Estimates from a network trained on simulations.

At the ML-r2SCAN+rVV10 level, Ti₁₈As₅₀Se₃₂ glass (remark: a learned potential made the glass) shows a density of 4.59 g/cm3.
According to ML-DFT-HSE06, (Sc₂O₃)₀.₃₄₁(Ta₂O₅)₀.₂₈₅(SiO₂)₀.₃₇₄ glass (remark: a learned potential made the glass) has an estimated bandgap energy with band tails included of 5.06 eV.
According to ML-r2SCAN+rVV10, W₂₃Sn₃Hf₃ (Pma2) has an estimated band gap of 0.00 eV.
According to ML-r2SCAN with HSE06 band edges, a chlorine atom occupying an oxygen lattice site (Cl_O) in Ag₂CdO₄ (I4₁/a) (remark: further charges may be stable) has a (+1/0) thermodynamic transition level above the valence band edge of 1.90 eV.
According to ML-r2SCAN+rVV10, 2L-Co(OH)₂ (remark: this method failed a lab check) has an interfacial work of separation of 0.621 J m-2.
According to ML-r2SCAN+U, NiTlGaO4 (P-421m) has an estimated band gap of 0.46 eV.
According to ML-r2SCAN+U, Cr(BF₄)₂ (C2/c) (remark: without LO-TO splitting) has a highest-frequency Γ mode without LO–TO splitting of 1235 1/cm.
According to ML-DFT-r2SCAN, NaHoF₄ (P4/nbm) has an ε(0) of 8.0.